Machine-learning estimates for real and hypothetical materials (not simulated directly)

We ran ML-r2SCAN with HSE06's shift on a-La0.38Hf0.31Ge0.2Nb0.11O1.865 (remark: a learned potential made the glass; this method failed a lab check) and found that its optical constant n at 633 nm is 2.01.